Machine-learning estimates for materials that may not exist (not simulated directly):

Calculations on Te_i in monoclinic ordered Cs1.5Na0.5Ga2Te3 in C2/m, no. 12 (at the defect's most favorable μ limit) with ML-r2SCAN with HSE06 band edges (remark: further charges may be stable) yield an E_form (EF at midgap) of 1.02 eV. Calculations on Te on Si's site in SiC in P63mc with an ML model of the study of a defect (r2SCAN, against HSE06's band edges) (remark: further charges may be stable) yield a defect formation energy for a midgap Fermi level, minimized over the allowed atomic chemical potentials of 5.64 eV. With ML-r2SCAN with HSE06 band edges, we obtain for V_Cd in orthorhombic BiCdS2Cl in Pnma, no. 62 (at the defect's most favorable μ limit) (remark: further charges may be stable) an E_form (EF at midgap) of 0.98 eV. Calculations on Sn vacancy in Sr2Sn2Se5 in P21/c (in the growth that favours it most) with ML-r2SCAN+rVV10 with HSE06 band edges (remark: further charges may be stable) yield an E_form (EF at midgap) of 1.59 eV. Calculations on Mn on Ga's site in Ga4Sb3As in I-42m (in the growth that favours it most) with ML-r2SCAN+rVV10 with HSE06 band edges (remark: further charges may be stable) yield an E_form (EF at midgap) of 0.50 eV. With an ML model of the study of a defect (r2SCAN, against HSE06's band edges, with one trapped carrier's self-interaction removed), we obtain for Mg_i in orthorhombic TaMn2N3 in Cmc21, no. 36 (remark: further charges may be stable) a defect formation energy for a midgap Fermi level, minimized over the allowed atomic chemical potentials of 2.00 eV. Calculations on N on O's site in NaZnVO4 in P21/c (in the growth that favours it most) with ML-r2SCAN with HSE06 band edges (remark: further charges may be stable) yield an E_form (EF at midgap) of 3.14 eV. Calculations on N_S in monoclinic molybdenum sulfide selenide in Cm, no. 8 (at the defect's most favorable μ limit) with ML-r2SCAN+rVV10 with HSE06 band edges (remark: further charges may be stable) yield an E_form (EF at midgap) of 1.25 eV. With ML-r2SCAN+rVV10 with HSE06 band edges, we obtain for V_S in tetragonal BaLi2SiS4 in I-42m, no. 121 (at the defect's most favorable μ limit) (remark: further charges may be stable) an E_form (EF at midgap) of 1.55 eV. Calculations on F_i in cubic zinc aluminate in Fd-3m, no. 227 with an ML model of the study of a defect (r2SCAN, against HSE06's band edges) (remark: further charges may be stable) yield a defect formation energy for a midgap Fermi level, minimized over the allowed atomic chemical potentials of 4.08 eV. Calculations on C_Sb in tetragonal Sn2BeMgSb4 in I-4, no. 82 (at the defect's most favorable μ limit) with ML-r2SCAN+rVV10 with HSE06 band edges (remark: further charges may be stable) yield an E_form (EF at midgap) of 2.62 eV. With ML-r2SCAN with HSE06 band edges, we obtain for Mo_As in orthorhombic Ca2BiO6As in Cmc21, no. 36 (at the defect's most favorable μ limit) (remark: further charges may be stable) an E_form (EF at midgap) of 0.45 eV. Calculations on P on Ra's site in Ra3Li12As2P8 in R3 (in the growth that favours it most) with ML-r2SCAN+rVV10 with HSE06 band edges (remark: further charges may be stable) yield an E_form (EF at midgap) of 2.27 eV. Calculations on H_i in beta-barium pentafluoroaluminate (at the defect's most favorable μ limit) with ML-r2SCAN with HSE06 band edges (remark: further charges may be stable) yield an E_form (EF at midgap) of 1.34 eV. Calculations on Mg_i in tetragonal CdBe3Po4 in I-42m, no. 121 with an ML model of the study of a defect (r2SCAN, against HSE06's band edges) (remark: further charges may be stable) yield a defect formation energy for a midgap Fermi level, minimized over the allowed atomic chemical potentials of 2.54 eV. Calculations on Zn_Sc in cubic Sc2GeSe4 in Fd-3m, no. 227 (at the defect's most favorable μ limit) with ML-r2SCAN+rVV10 with HSE06 band edges (remark: further charges may be stable) yield an E_form (EF at midgap) of 0.09 eV. Calculations on Sb_Sn in tetragonal TiSnO4 in I41md, no. 109 (at the defect's most favorable μ limit) with ML-r2SCAN with HSE06 band edges (remark: further charges may be stable) yield an E_form (EF at midgap) of -1.26 eV. Calculations on H_i in monoclinic Sn2Te5 in C2/m, no. 12 with an ML model of the study of a defect (r2SCAN+rVV10, against HSE06's band edges) (remark: further charges may be stable) yield a defect formation energy for a midgap Fermi level, minimized over the allowed atomic chemical potentials of 1.35 eV. With ML-r2SCAN+rVV10 with HSE06 band edges, we obtain for Cl_O in orthorhombic ordered Zr0.5Ti0.5O2 in Pmc21, no. 26 (at the defect's most favorable μ limit) (remark: further charges may be stable) an E_form (EF at midgap) of 0.55 eV. Calculations on Ga_Ge in rhombohedral germanium telluride in R3m, no. 160 (at the defect's most favorable μ limit) with ML-r2SCAN+rVV10 with HSE06 band edges (remark: further charges may be stable) yield an E_form (EF at midgap) of 0.41 eV. With an ML model of the study of a defect (r2SCAN, against HSE06's band edges), we obtain for Cs_Ba in monoclinic CrBa2O5 in C2/m, no. 12 (remark: further charges may be stable) a defect formation energy for a midgap Fermi level, minimized over the allowed atomic chemical potentials of 0.99 eV. With an ML model of the study of a defect (r2SCAN, against HSE06's band edges, with one trapped carrier's self-interaction removed), we obtain for K_i in monoclinic Mo5Bi14O36 in C2, no. 5 (remark: further charges may be stable) a defect formation energy for a midgap Fermi level, minimized over the allowed atomic chemical potentials of 1.27 eV. With ML-r2SCAN with HSE06 band edges, we obtain for V_O in protoenstatite (magnesium metasilicate) (at the defect's most favorable μ limit) (remark: further charges may be stable) an E_form (EF at midgap) of 1.31 eV. With ML-r2SCAN with HSE06 band edges, we obtain for P_O in monoclinic potassium tetrathionate in Cc, no. 9 (at the defect's most favorable μ limit) (remark: further charges may be stable) an E_form (EF at midgap) of 4.83 eV.